Surrogate-model predictions for possibly hypothetical materials (not first-principles results)

Ca$_3$Au$_2$Si$_3$ (#63)
functional: ML-r²SCAN
interband ε$_2$ at 3 eV: 11.4

CaCeNbIr2 (I-4m2)
functional: ML-r²SCAN
interband ε$_2$ at 3 eV: 14.2

BaIr$_4$Ge$_6$ (#121)
functional: ML-r²SCAN
interband ε$_2$ at 3 eV: 19.1

MnNi2Pd (P4/mmm)
functional: ML-r²SCAN
interband ε$_2$ at 3 eV: 16.1

SrZn$_6$Al$_2$ (#123)
functional: ML-r²SCAN
interband ε$_2$ at 3 eV: 15.3

Mg$_6$In$_5$W (#10)
functional: ML-r²SCAN
interband ε$_2$ at 3 eV: 12.8

La$_2$Zr$_3$Nb$_5$Si$_6$Sb$_4$ (#1)
functional: ML-r²SCAN
interband ε$_2$ at 3 eV: 15.9

YNi$_2$P$_2$ (#139)
functional: ML-r²SCAN
interband ε$_2$ at 3 eV: 11.2

PdCuMg$_4$ (#12)
functional: ML-r²SCAN
interband ε$_2$ at 3 eV: 7.32

CaCu$_3$Zr$_2$ (#65)
functional: ML-r²SCAN
interband ε$_2$ at 3 eV: 9.6

Ba$_2$SrSi$_9$Ni$_3$ (#107)
functional: ML-r²SCAN
interband ε$_2$ at 3 eV: 16.6

Mg$_2$RhAl$_5$ (#55)
functional: ML-r²SCAN
interband ε$_2$ at 3 eV: 15.5

AuZr$_3$N$_2$ (#148)
functional: ML-r²SCAN
interband ε$_2$ at 3 eV: 9.0

AgSn$_7$Te$_8$Au (#71)
functional: ML-r2SCAN+rVV10
interband ε$_2$ at 3 eV: 14.3

La$_2$Pd$_3$Ag$_4$ (#12)
functional: ML-r²SCAN
interband ε$_2$ at 3 eV: 12.6

Zn$_6$Ga$_4$CuAg (#8)
functional: ML-r²SCAN
interband ε$_2$ at 3 eV: 11.0

NiO2Zn3 (P4/mmm)
functional: ML-r²SCAN
interband ε$_2$ at 3 eV: 5.18

YZrTi3Ni5 (P4/mmm)
functional: ML-r²SCAN
interband ε$_2$ at 3 eV: 16.2

Ru3Sb3Al (P63/m)
functional: ML-r²SCAN
interband ε$_2$ at 3 eV: 13.8

HfSc$_3$Si$_2$Pt$_2$ (#12)
functional: ML-r²SCAN
interband ε$_2$ at 3 eV: 11.8

Zn$_6$Ga$_2$Ni$_{20}$RuRh$_3$ (#166)
functional: ML-r²SCAN
interband ε$_2$ at 3 eV: 11.3

V3Co (P-62m)
functional: ML-r²SCAN
interband ε$_2$ at 3 eV: 24.1

Sc2Pd6Al (R-3m)
functional: ML-r²SCAN
interband ε$_2$ at 3 eV: 14.1

La$_3$PtTa$_{10}$ (#47)
functional: ML-r²SCAN
interband ε$_2$ at 3 eV: 16.0